Estimated by a model fitted to DFT

Crystal & Symmetry & Case & Method & Migration barrier [eV] \\
\hline
In2O3 & Ia-3 & He migration by the interstitial mechanism, bixbyite, charge +2 & estimated DFT-r2SCAN & 1.09 \\